ML-r²SCAN shifted to the HSE06 gap predicts that As1 Mn1 O2 in No. 5 has a η_max of an ideal 0.5 μm thick solar cell (direct transitions only) of 19.4 %.
ML-r²SCAN shifted to the HSE06 gap predicts that Hf7 O30 Ti7 Zr1 in No. 115 has a real part of the refractive index for E ∥ c at 589 nm of 2.21.
ML-r2SCAN meta-GGA predicts that SrCs2NiF6 in P21/c has an elastic constant C44 of 23.2 GPa.
ML-r2SCAN meta-GGA gives Al1 Au3 Ga4 Y2 in No. 115 a bulk-to-shear modulus ratio of 2.94.
ML-r2SCAN meta-GGA gives Ge1 N1 Ti3 in No. 63 a width of the energy range where the principal components of Re ε differ in sign of 0.000 eV.
ML-r2SCAN meta-GGA predicts that ordered ZnSi0.25Ge0.75As2 in No. 4 has a magnitude of dh of 0.31 pC/N.
ML-r2SCAN meta-GGA predicts that Au1 Ba1 Cd11 in No. 12 has a formation energy with SOC of -0.20 eV atom⁻¹.
ML-r²SCAN+rVV10 with HSE06 band edges predicts that P-3c1 Mg4Ta2O9(0001) on P-421m BaS3(101) has a conduction band discontinuity ΔEc (positive if higher in Mg4Ta2O9) of 1.55 eV.
ML-r2SCAN meta-GGA predicts that Cr5 W3 in No. 38 has a transport spin polarisation of -5 %.
ML-r2SCAN meta-GGA gives La4 O4 S1 Se2 in No. 38 a magnitude of dh of 0.60 pC/N.
ML-r2SCAN meta-GGA predicts that LiMgAlP2 in Pna21 has a maximum thin-film energy harvesting figure of merit of 0.92 GPa.
ML-r2SCAN meta-GGA gives La24In7SbO48 in Cm a total intensity of the IR-active modes of 30364 km/mol.
ML-r2SCAN meta-GGA predicts that Ce1 Nb2 O8 Pb1 in No. 119 has an electron effective mass me* along the c direction of 33 m_0.
ML-r2SCAN meta-GGA gives Al1 Ga3 O3 in No. 162 a calculated density of 5.31 g/cm^3.
ML-r2SCAN meta-GGA gives Ca9AlAg5Ge3 in Cm an atomization energy per atom with SOC of 3.09 eV atom⁻¹.
ML-r²SCAN+rVV10 gives Cs3 In1 Se3 in No. 217 an atomisation energy per atom of 3.11 eV atom⁻¹.
ML-r²SCAN+rVV10 shifted to the HSE06 gap predicts that PbAlBrF4 in C2/m has an Abbe number Vd of 26.3.
ML-r2SCAN meta-GGA gives Ag4 Ga4 Mg1 S16 Zn7 in No. 2 a highest infrared intensity among the vibrational modes of 1024 km/mol.
ML-r2SCAN meta-GGA gives Ba1 Ru1 Sb1 in No. 198 a calculated density of 6.83 g/cm^3.
ML-r²SCAN+U shifted to the HSE06 gap predicts that As6 Cu2 Fe3 Nb1 O24 in No. 146 has a real part of the refractive index for E ∥ c at 589 nm of 1.97.
ML-HSE06 hybrid DFT predicts that F on O's site in LaSbO4 in P21/c (remark: further charges may be stable) has an acceptor level (-1/0) below Ec of 1.28 eV.
ML-r2SCAN meta-GGA gives Ge1 Hf1 O4 in No. 13 (at 300 K) a 4ph percentage of the scattering rate of heat-carrying modes of 3.44.
ML-r2SCAN meta-GGA predicts that Ge24 In7 Nb7 Ti28 in No. 140 has an atomisation energy per atom of 4.93 eV atom⁻¹.
ML-r²SCAN + spin-orbit coupling gives F3 I1 O1 P2 Si4 in No. 14 a linear spin-splitting coefficient of the conduction band of 0.0000 eV Å.